{"compound": "Be(10-11) on rhombohedral InSe(0001)", "method": "ML-r2SCAN+rVV10 with HSE06 band edges", "remark": "this method failed a lab check", "barrier height ΦBn [eV]": 0.18}
{"compound": "MnAs(10-10) on Sc2S3(001)", "method": "ML-r2SCAN+rVV10 with HSE06 band edges", "remark": "this method failed a lab check", "barrier height ΦBn [eV]": 0.41}
{"compound": "Ta2N(10-10) on BPO4(100)", "method": "ML-r2SCAN+rVV10 with HSE06 band edges", "remark": "this method failed a lab check", "barrier height ΦBn [eV]": 3.40}
{"compound": "MnAl(001) on tetragonal GeO2(110), coincidence cell 3", "method": "ML-r2SCAN+rVV10 with HSE06 band edges", "remark": "this method failed a lab check", "barrier height ΦBn [eV]": 0.25}
{"compound": "Ti3SiC2(0001) on CaO(100), coincidence cell 2", "method": "ML-r2SCAN+rVV10 with HSE06 band edges", "remark": "this method failed a lab check", "barrier height ΦBn [eV]": 0.97}
{"compound": "Nb2B3(010) on rhombohedral Al2O3(01-12), coincidence cell 2", "method": "ML-r2SCAN+rVV10 with HSE06 band edges", "remark": "this method failed a lab check", "barrier height ΦBn [eV]": 3.55}
{"compound": "NbGa3(001) on La2Sn2O7(100)", "method": "ML-r2SCAN+rVV10 with HSE06 band edges", "remark": "this method failed a lab check", "barrier height ΦBn [eV]": 0.93}
{"compound": "bcc W(110) on BiI3(0001)", "method": "ML-r2SCAN+rVV10 with HSE06 band edges", "remark": "this method failed a lab check", "barrier height ΦBn [eV]": 0.20}
{"compound": "P63/mmc Ru(10-10) on I4/m Ba2CaWO6(110)", "method": "ML-r2SCAN+rVV10 with HSE06 band edges", "remark": "this method failed a lab check", "barrier height ΦBn [eV]": 1.00}
{"compound": "TaNi3(100) on SrMg2Sb2(10-11), coincidence cell 2", "method": "ML-r2SCAN+rVV10 with HSE06 band edges", "remark": "this method failed a lab check", "barrier height ΦBn [eV]": 0.44}
{"compound": "NbAs(001) on CsICl2(01-12)", "method": "ML-r2SCAN+rVV10 with HSE06 band edges", "remark": "this method failed a lab check", "barrier height ΦBn [eV]": 1.91}
{"compound": "PrHg(100) on Cu2ZnSnS4(100)", "method": "ML-r2SCAN+rVV10 with HSE06 band edges", "remark": "this method failed a lab check; 4f levels left out", "barrier height ΦBn [eV]": 0.20}
{"compound": "WB(001) on IrAs3(100)", "method": "ML-r2SCAN+rVV10 with HSE06 band edges", "remark": "this method failed a lab check", "barrier height ΦBn [eV]": 0.92}
{"compound": "ScPd3(100) on CaF2(110), coincidence cell 2", "method": "ML-r2SCAN+rVV10 with HSE06 band edges", "remark": "this method failed a lab check", "barrier height ΦBn [eV]": 2.42}
{"compound": "TiAl3(001) on 4H SiC(11-20)", "method": "ML-r2SCAN+rVV10 with HSE06 band edges", "remark": "this method failed a lab check", "barrier height ΦBn [eV]": 1.60}
{"compound": "VIr3(110) on SrH2(100), coincidence cell 2", "method": "ML-r2SCAN+rVV10 with HSE06 band edges", "remark": "this method failed a lab check", "barrier height ΦBn [eV]": 1.56}
{"compound": "Ni(100) on BaAgSb(0001)", "method": "ML-r2SCAN+rVV10 with HSE06 band edges", "remark": "this method failed a lab check", "barrier height ΦBn [eV]": 0.77}
{"compound": "NiSb2(101) on ZnGeP2(110)", "method": "ML-r2SCAN+rVV10 with HSE06 band edges", "remark": "this method failed a lab check", "barrier height ΦBn [eV]": 1.20}
{"compound": "I4/mmm In(101) on P-3m1 La2O3(0001), fit 3", "method": "ML-r2SCAN+rVV10 with HSE06 band edges", "remark": "this method failed a lab check", "barrier height ΦBn [eV]": 1.95}
{"compound": "Ti3SiC2(0001) on GaAs(110)", "method": "ML-r2SCAN+rVV10 with HSE06 band edges", "remark": "this method failed a lab check", "barrier height ΦBn [eV]": 0.47}
{"compound": "Ta2C(0001) on SrO(100)", "method": "ML-r2SCAN+rVV10 with HSE06 band edges", "remark": "this method failed a lab check", "barrier height ΦBn [eV]": 0.67}
{"compound": "Co2MnGe(100) on BaTe2(112)", "method": "ML-r2SCAN+rVV10 with HSE06 band edges", "remark": "this method failed a lab check", "barrier height ΦBn [eV]": 0.62}
{"compound": "P213 PtAl(100) on F-43m ErAuSn(110)", "method": "ML-r2SCAN+rVV10 with HSE06 band edges", "remark": "this method failed a lab check; 4f levels left out", "barrier height ΦBn [eV]": 0.15}
{"compound": "P63/mcm Hf5Si3(10-10) on Pm-3m BaZrO3(110)", "method": "ML-r2SCAN+rVV10 with HSE06 band edges", "remark": "this method failed a lab check", "barrier height ΦBn [eV]": 0.31}
{"compound": "TiN(100) on InVO4(011)", "method": "ML-r2SCAN+rVV10 with HSE06 band edges", "remark": "this method failed a lab check", "barrier height ΦBn [eV]": 0.90}
{"compound": "YGe(001) on Gd2Sn2O7(110)", "method": "ML-r2SCAN+rVV10 with HSE06 band edges", "remark": "this method failed a lab check; 4f levels left out", "barrier height ΦBn [eV]": 0.80}
{"compound": "TiAl3(101) on trigonal Si3N4(10-10)", "method": "ML-r2SCAN+rVV10 with HSE06 band edges", "remark": "this method failed a lab check", "barrier height ΦBn [eV]": 3.59}
{"compound": "I4/mmm Hf3Te2(001) on Fd-3m C(111)", "method": "ML-r2SCAN+rVV10 with HSE06 band edges", "remark": "this method failed a lab check", "barrier height ΦBn [eV]": 3.83}
{"compound": "NdCd(100) on MgCN2(01-12)", "method": "ML-r2SCAN+rVV10 with HSE06 band edges", "remark": "this method failed a lab check; 4f levels left out", "barrier height ΦBn [eV]": 1.11}
{"compound": "Ta2Se3(10-1) on ZrCoBi(110)", "method": "ML-r2SCAN+rVV10 with HSE06 band edges", "remark": "this method failed a lab check", "barrier height ΦBn [eV]": 0.63}
{"compound": "P4/mbm Mo3B2(100) on P-3m1 SrZn2P2(0001), fit 2", "method": "ML-r2SCAN+rVV10 with HSE06 band edges", "remark": "this method failed a lab check", "barrier height ΦBn [eV]": 0.56}
{"compound": "Ta2C(10-10) on SrSi6N8(010)", "method": "ML-r2SCAN+rVV10 with HSE06 band edges", "remark": "this method failed a lab check", "barrier height ΦBn [eV]": 2.00}